Estimates from a network trained on simulations for known or invented materials (not simulated directly).

When N on O's site in Al2Sn(BO3)2F2 (space group I41/amd) is calculated with ML-DD-RSH-CAM (remark: further charges may be stable), the transition level above valence band (0/-1) is 3.15 eV.
We ran ML-r²SCAN with HSE06 band edges on As_Al in Zn2AlAsSe2 (space group Imm2, orthorhombic) (remark: further charges may be stable) and found that its transition level above valence band (0/-1) is 2.14 eV.
When C_P in FeP4 (space group P21/c, monoclinic) is calculated with ML-r²SCAN with HSE06 band edges (remark: further charges may be stable), the transition level above valence band (0/-1) is 0.80 eV.
We ran ML-r²SCAN with HSE06 band edges on As on S's site in Sn6As4S9 (space group P1) (remark: further charges may be stable) and found that its transition level above valence band (0/-1) is 0.06 eV.
When As_Zn in Zn3AlAs3 (space group P-4m2, tetragonal) is calculated with ML-r²SCAN+rVV10 with HSE06 band edges (remark: further charges may be stable), the transition level above valence band (0/-1) is 0.69 eV.
We ran ML-DFT-HSE06 on N_As in As2S3 (space group P-1, triclinic) (remark: further charges may be stable) and found that its transition level above valence band (0/-1) is 1.83 eV.
We ran ML-DD-RSH-CAM on V on Zn's site in Cd3ZnTe4 (space group P-43m) (remark: further charges may be stable) and found that its transition level above valence band (0/-1) is 2.08 eV.
We ran ML-DD-RSH-CAM on Y_i in CaY2F8 (space group C2/m, monoclinic) (remark: further charges may be stable) and found that its transition level above valence band (0/-1) is 9.34 eV.